# Estimates from a network trained on simulations for known or invented materials (not first-principles results)

Within ML-r²SCAN, the ErZn₁₂/CdSe (0001) contact is found to have an interface energy per unit area of 0.1 J/m².

Ti3AlC2 on Si(110), with segregated Pd was studied in ML-r²SCAN, where its interface energy per unit area equals -1.0 J/m².

NiGe on InGaAs2(001) was studied in ML-r²SCAN, where its interface energy per unit area equals 1.1 J/m².

the Ca₅Ge₃/SiGe (110) contact was studied in ML-r²SCAN, where its interface energy per unit area equals 0.4 J/m².

the ScNi₂Ga/Ge (001) contact was studied in ML-r²SCAN, where its interface energy per unit area equals 0.2 J/m².

the YRh₅/InGaAs₂ (001) contact was studied in ML-r²SCAN, where its interface energy per unit area equals -0.7 J/m².

Within ML-r²SCAN, NbIr3 on GaSb(001) is found to have an interface energy per unit area of 1.1 J/m².

Within ML-r²SCAN, the Mo₂S₃/4H-SiC (0001) contact is found to have an interface energy per unit area of 1.8 J/m².